Surrogate-model predictions

At the ML-predicted r2SCAN+rVV10 level, Fm-3m Co(111) on Fm-3m YH2(111) shows a work per unit area to separate the interface into two free surfaces of 2.4 J m⁻².
At the ML-predicted r2SCAN+rVV10 level, the trinickel phosphide (110) (I-4)/SnF3(110) (Fm-3m) interface (remark: this method failed a lab check: work of separation) shows a work per unit area to separate the interface into two free surfaces of 0.7 J m⁻².
At the ML-predicted r2SCAN+rVV10 level, the TiW(110) (Fd-3m) [bcc (110)]/CoSn(0001) (P6/mmm) interface shows a work per unit area to separate the interface into two free surfaces of 5.1 J m⁻².
At the ML-predicted r2SCAN+rVV10 level, CuPd(110) bonded to potassium bromide (001) (remark: this method failed a lab check: a work of adhesion's change between two substrates) shows a reversible work per unit area to separate the interface into two free surfaces of 0.6 J m⁻².